Estimates, from a fitted model

# ML-estimated highest optical phonon frequency [cm-1]; ML-estimated shear modulus [GPa]; ML-estimated θ_D [kelvin]; ML-estimated coefficient of thermal expansion [10⁻⁶/K]; ML-estimated volume per atom [Å^3]
TeAg3S3Br | 351, 8.7, 145, 17.6, 25
Sr3AsCl3 | 203, 22.7, 264, 18.2, 31
ordered RbTe0.5S1.5 | 385, 7.7, 154, 32.3, 33
Sr2Y4Ho2Hf2O15 | 746, 84, 462, 8.4, 13.8
Pt0.74Ti0.26GeO4 | 830, 103, 526, 5.6, 10.3
Mg2As1.25P0.75O7 | 1174, 58, 581, 6.9, 11.3
tetragonal Na2Lu2Pb3O10 (space group #139) | 633, 53, 341, 12.9, 13.3
KRbFePO4F | 1075, 26.2, 359, 16.2, 15.0
NdRuGe | 250, 47.6, 273, 10.8, 20
GaAs0.63P0.37 | 358, 49.9, 371, 5.8, 22
EuP2IO9 | 1170, 32.3, 339, 12.3, 13.6
TiZn2Pd | 253, 42.8, 295, 15.1, 14.8
KO10 | 1419, 7.7, 242, 36.1, 15.0
Na2Sn2N3O6Cl3 | 1386, 9.9, 219, 29.0, 17.5
ZnI2O8 | 868, 24.2, 272, 22.1, 14.1
K2NaIn0.98Ce0.02Br6 | 219, 7.6, 152, 34.9, 33
MnH2P2O7 | 2324, 26.6, 426, 14.9, 10.9
Rb4ZnP2 | 396, 7.4, 162, 29.9, 38
Ag3Sb2 | 166, 17.5, 169, 19.9, 22
cubic Sr2CoCrO6 (space group #225) | 751, 51, 408, 12.4, 12.0
Zr0.97Hf0.03Br3.23 | 268, 8.6, 146, 27.7, 31
cubic Rb6FeCl8 (space group #225) | 207, 8.4, 179, 30.5, 32
EuGe2Se5 | 288, 15.4, 189, 12.7, 27
Cs2PtB2 | 1182, 13.5, 151, 19.9, 28
CrC4N6 | 2507, 17.6, 382, 15.1, 14.3
AlSbBr6 | 376, 4.89, 119, 30.2, 35
orthorhombic LiGe13In2 (space group #74) | 304, 35.1, 292, 13.3, 21
RbPd4Sn6 | 198, 27.2, 201, 17.6, 22
KPI6 | 306, 4.53, 97.1, 36.2, 41
Cu0.87Ni0.13O | 589, 44.1, 371, 10.3, 10.1
CsNa3Sr6I4O21 | 744, 42.0, 374, 19.8, 14.5
In3AsP2 | 320, 32.5, 280, 5.0, 26